Surrogate-model predictions

Q: What does surrogate r²SCAN+rVV10 give for R-3m RbDyO2(0001) on Pnma TaVO5(010)?
A: The work of separation is 0.6 J/m².

Q: What does surrogate r²SCAN+rVV10 give for P-AuBr(001) on trigonal La2O2S(0001)?
A: The work of separation is 0.2 J/m².

Task: estimate the surrogate r²SCAN+rVV10 result for tetragonal Y2BiO2(103) on cubic HfB12(100).
Answer: work of separation 1.7 J/m²

Q: What does surrogate r²SCAN+rVV10 give for F-43m ScNiSb(110) on P21/c As2Se3(010)?
A: The work of separation is 1.2 J/m².

Task: estimate the surrogate r²SCAN+rVV10 result for rhombohedral KLaO2(10-14) on rhombohedral KBrO3(11-20).
Answer: work of separation 0.6 J/m²

Task: estimate the surrogate r²SCAN+rVV10 result for P-6m2 MoP(10-10) on Fm-3m TiN(100).
Answer: work of separation 1.6 J/m²

Q: What does surrogate r²SCAN+rVV10 give for rock-salt TbAs(100) on cubic InAs(110) (remark: this method failed a lab check: work of separation)?
A: The work of separation is 0.8 J/m².

Task: estimate the surrogate r²SCAN+rVV10 result for P4/mmm TaRu(101) on P21/m MoTe2(001).
Answer: work of separation 1.6 J/m²

Q: What does surrogate r²SCAN+rVV10 give for P-3m1 MgBe2N2(10-11) on Immm CsS(011)?
A: The work of separation is 0.3 J/m².

Task: estimate the surrogate r²SCAN+rVV10 result for cubic V3Si(110) on fcc Rh(110).
Answer: work of separation 6.8 J/m²

Task: estimate the surrogate r²SCAN+rVV10 result for cubic YH2(110) on orthorhombic perovskite NaMgF3(010) (remark: this method failed a lab check: work of separation).
Answer: work of separation 1 J/m²

Task: estimate the surrogate r²SCAN+rVV10 result for tetragonal NbTe4(100) on body-centered tetragonal In(110).
Answer: work of separation 0.6 J/m²

Q: What does surrogate r²SCAN+rVV10 give for bcc Li(110) on orthorhombic Cd2GeAs4(001) (remark: this method failed a lab check: work of separation)?
A: The work of separation is 1.2 J/m².

Q: What does surrogate r²SCAN+rVV10 give for tetragonal MgH2(100) on monoclinic As2Se3(010)?
A: The work of separation is 0.3 J/m².

Q: What does surrogate r²SCAN+rVV10 give for rhombohedral Cs2O(0001) on rhombohedral Ba3Nb2O8(0001)?
A: The work of separation is 0.4 J/m².

Q: What does surrogate r²SCAN+rVV10 give for hexagonal ScB2(0001) on cubic HfN(100)?
A: The work of separation is 4.1 J/m².

Q: What does surrogate r²SCAN+rVV10 give for Pnma NiSi(001) on R-3m CdCl2(0001) (remark: this method failed a lab check: work of separation)?
A: The work of separation is 0.2 J/m².

Task: estimate the surrogate r²SCAN+rVV10 result for cubic Mo3Ga(100) on monoclinic ScTaO4(11-1) (remark: this method failed a lab check: work of separation).
Answer: work of separation 1.5 J/m²

Task: estimate the surrogate r²SCAN+rVV10 result for tetragonal TaAs(103) on rhombohedral Bi3Se4(0001).
Answer: work of separation 0.7 J/m²

Task: estimate the surrogate r²SCAN+rVV10 result for NiAs-type RhTe(10-10) on cubic RbCl(110) (remark: this method failed a lab check: work of separation).
Answer: work of separation 0.2 J/m²

Q: What does surrogate r²SCAN+rVV10 give for P63/mmc Re(0001) on F-43m ZnSe(111)B (remark: this method failed a lab check: work of separation)?
A: The work of separation is 1.9 J/m².

Q: What does surrogate r²SCAN+rVV10 give for tetragonal YSi2(001) on defect chalcopyrite ZnAl2Te4(100) (remark: this method failed a lab check: work of separation)?
A: The work of separation is 0.3 J/m².

Task: estimate the surrogate r²SCAN+rVV10 result for cubic HfW2(100) on cubic LaRh2(100).
Answer: work of separation 5.5 J/m²

Q: What does surrogate r²SCAN+rVV10 give for Rh(111)/RhSi(110) (remark: this method has passed no lab check, and failed one on pairs that react)?
A: The work of separation is 4 J/m².

Task: estimate the surrogate r²SCAN+rVV10 result for orthorhombic Sr3Sn2O7(100) on rock-salt LiF(100).
Answer: work of separation 0.6 J/m²

Task: estimate the surrogate r²SCAN+rVV10 result for cubic Sc3InN(110) on hexagonal K3Bi(0001) (remark: this method failed a lab check: work of separation).
Answer: work of separation 0.9 J/m²

Q: What does surrogate r²SCAN+rVV10 give for Os(0001)/B-terminated AlB2(0001) (remark: this method has passed no lab check, and failed one on pairs that react)?
A: The work of separation is 4 J/m².

Q: What does surrogate r²SCAN+rVV10 give for trigonal SiTe2(0001) on cubic DyH2(111)?
A: The work of separation is 1.6 J/m².

Q: What does surrogate r²SCAN+rVV10 give for body-centered tetragonal In(001) on cubic K2PdCl6(110) (remark: this method failed a lab check: work of separation)?
A: The work of separation is 0.8 J/m².

Q: What does surrogate r²SCAN+rVV10 give for cubic ZrMo2(110) on hexagonal YGa2(0001)?
A: The work of separation is 3.5 J/m².

Task: estimate the surrogate r²SCAN+rVV10 result for orthorhombic LaInO3(001) on orthorhombic InS(100).
Answer: work of separation 0.7 J/m²

Q: What does surrogate r²SCAN+rVV10 give for Pm-3m RuAl(100) on C2/m MnPS3(001) (remark: this method failed a lab check: work of separation)?
A: The work of separation is 2.8 J/m².